| Compound | Symmetry | System | Method | Ionization energy [eV] |
|---|---|---|---|---|
| (110) TiCaN₂ surface | I4̄2d, No. 122 | - | ML-r²SCAN+rVV10 | 3.7 |
| (111) CaAgSe₂O₆ surface | C2/c, No. 15 | - | ML-r²SCAN+U | 6.2 |
| BaLaInO4 | Pca21 | (010) surface | ML-r²SCAN | 4.5 |
| (101̄) Ti₄GaSbO₁₂ surface | P2/m, No. 10 | - | ML-r²SCAN | 7.9 |
| RbTaWO6 | Ima2 | (110) surface | ML-r²SCAN | 6.4 |
| (001) W₅CrY₃₆O₇₂ surface | P1̄, No. 2 | - | ML-r²SCAN | 5.5 |
| Cd3Lu6O11F2 | P21 | (10-3) surface | ML-r²SCAN | 5.5 |
| (010) NO₂PF₆ surface | Cmmm, No. 65 | - | ML-r²SCAN+rVV10 | 9.6 |
| (101) PdAg₃Y₆K₅O₁₄ surface | P4/mmm, No. 123 | - | ML-r²SCAN | 3.6 |
| (112) cesium bifluoride surface | I4/mcm, No. 140 | - | ML-r²SCAN | 7.2 |
| (010) Rb₂TeOF₄ surface | Cmcm, No. 63 | - | ML-r²SCAN+rVV10 | 5.9 |
| (010) ruthenium diselenide surface | Pnnm, No. 58 | - | ML-r²SCAN | 5.0 |
| (101) TiGa₂₄Ge₅O₄₈ surface | P2/m, No. 10 | - | ML-r²SCAN | 8.1 |
| MgGa2Si2O9 | Pbca | (010) surface | ML-r²SCAN | 7.3 |
| (110) VPaAgS₄ surface | Imma, No. 74 | - | ML-r²SCAN | 5.1 |
| (001) Bi₃CuN₂Se₂ surface | P4̄m2, No. 115 | - | ML-r²SCAN | 5.0 |